Values estimated by a neural network for possibly hypothetical materials:

NaBrO2 (C2221) by ML-r2SCAN+U => direction-averaged coefficient of linear thermal expansion (CLTE) at 300 K 32.3 10⁻⁶/K
AcOF (R-3m) by ML-r2SCAN meta-GGA => direction-averaged coefficient of linear thermal expansion (CLTE) at 300 K 11.4 10⁻⁶/K
Be2InSi2N5 (P-1) by ML-r2SCAN+rVV10, quasi-harmonic to first order => r2SCAN-calculated average linear thermal expansivity at T = 300 K 3.9 10⁻⁶/K
YIn2N3 (C2/m) by ML-r2SCAN+rVV10, quasi-harmonic to first order => r2SCAN-calculated average linear thermal expansivity at T = 300 K 8.7 10⁻⁶/K
La2Hf6AlPt3S16 (Pmmm) by ML-r2SCAN, quasi-harmonic to first order => r2SCAN-calculated average linear thermal expansivity at T = 300 K 8.3 10⁻⁶/K
Ba2SrGe12O24 (Pnc2) by ML-r2SCAN+U => direction-averaged coefficient of linear thermal expansion (CLTE) at 300 K 6.7 10⁻⁶/K
AgFe5O8 (P4332) by ML-r2SCAN, quasi-harmonic to first order => r2SCAN-calculated average linear thermal expansivity at T = 300 K 7.1 10⁻⁶/K
La3Se4 (I4/mmm) by ML-r2SCAN, quasi-harmonic to first order => r2SCAN-calculated average linear thermal expansivity at T = 300 K 9.9 10⁻⁶/K
Zr3Cd2B4 (P-3m1) by ML-r2SCAN meta-GGA => direction-averaged coefficient of linear thermal expansion (CLTE) at 300 K 9.6 10⁻⁶/K
Ta2InAg3GeO10 (Cc) by ML-r2SCAN, quasi-harmonic to first order => r2SCAN-calculated average linear thermal expansivity at T = 300 K 6.6 10⁻⁶/K
Y6ScTe6Se4 (P43212) by ML-r2SCAN+rVV10 => direction-averaged coefficient of linear thermal expansion (CLTE) at 300 K 11.1 10⁻⁶/K
LaNiGe6Rh (Pnma) by ML-r2SCAN, quasi-harmonic to first order => r2SCAN-calculated average linear thermal expansivity at T = 300 K 11.7 10⁻⁶/K
B3AlN4 (Pm) by ML-r2SCAN, quasi-harmonic to first order => r2SCAN-calculated average linear thermal expansivity at T = 300 K 2.6 10⁻⁶/K
Y2ReC2 (Pnma) by ML-r2SCAN, quasi-harmonic to first order => r2SCAN-calculated average linear thermal expansivity at T = 300 K 6.4 10⁻⁶/K
La6MoO12 (R-3) by ML-r2SCAN meta-GGA => direction-averaged coefficient of linear thermal expansion (CLTE) at 300 K 9.7 10⁻⁶/K
Sr3In4Sn3O12 (Cmc21) by ML-r2SCAN, quasi-harmonic to first order => r2SCAN-calculated average linear thermal expansivity at T = 300 K 8.8 10⁻⁶/K
Mn2Fe4Ge2C (Pmmm) by ML-r2SCAN meta-GGA => direction-averaged coefficient of linear thermal expansion (CLTE) at 300 K 13.0 10⁻⁶/K
Fe4CoTa2 (R-3m) by ML-r2SCAN, quasi-harmonic to first order => r2SCAN-calculated average linear thermal expansivity at T = 300 K 7.8 10⁻⁶/K
La3Ni2B2P3 (C2/m) by ML-r2SCAN meta-GGA => direction-averaged coefficient of linear thermal expansion (CLTE) at 300 K 10.1 10⁻⁶/K
Cs2NaAlF6 (Fm-3m) by ML-r2SCAN, quasi-harmonic to first order => r2SCAN-calculated average linear thermal expansivity at T = 300 K 27.1 10⁻⁶/K
Na7Sr8Zr14Sc4 (P63/mmc) by ML-r2SCAN, quasi-harmonic to first order => r2SCAN-calculated average linear thermal expansivity at T = 300 K 16.1 10⁻⁶/K
Ca3Cu7Ag3Pd30 (P63/mmc) by ML-r2SCAN, quasi-harmonic to first order => r2SCAN-calculated average linear thermal expansivity at T = 300 K 13.0 10⁻⁶/K
Sc4C2BiP (P-6m2) by ML-r2SCAN meta-GGA => direction-averaged coefficient of linear thermal expansion (CLTE) at 300 K 9.6 10⁻⁶/K
TaPd7 (I4/mmm) by ML-r2SCAN meta-GGA => direction-averaged coefficient of linear thermal expansion (CLTE) at 300 K 10.8 10⁻⁶/K